Estimated by a model fitted to DFT

{"compound": "Pm-3m Ti3AlC(111) on Pm-3m ThRh3(111)", "method": "estimated r2SCAN+rVV10", "interface separation energy [J/m2]": 4.9}
{"compound": "HfIr3(100)/As2S3(010) junction", "method": "estimated r2SCAN+rVV10", "remark": "this method failed a lab check: work of separation", "interface separation energy [J/m2]": 2.7}
{"compound": "SrHg(110)/HfSi2(021) junction", "method": "estimated r2SCAN+rVV10", "interface separation energy [J/m2]": 1.7}
{"compound": "Fm-3m Li2O(111) on P-3m1 MgCl2(0001)", "method": "estimated r2SCAN+rVV10", "interface separation energy [J/m2]": 0.2}